Surrogate-model predictions for possibly hypothetical materials:

With ML-r2SCAN, we obtain for amorphous Co73P13B14 (remark: a learned potential made the glass) an average nearest-neighbor bond length of 2.413 angstrom.

Calculations on amorphous Al78Si11Hf11 oxide with ML-r2SCAN+rVV10 (remark: a learned potential made the glass) yield an average nearest-neighbor bond length of 1.838 angstrom.

With ML-r2SCAN, we obtain for melt-quenched amorphous W81Ti10Hf9 (at.%) (remark: a learned potential made the glass) an average nearest-neighbor bond length of 2.914 angstrom.

Calculations on amorphous Hf57Si43 oxide with ML-r2SCAN+rVV10 (remark: a learned potential made the glass) yield an average nearest-neighbor bond length of 1.939 angstrom.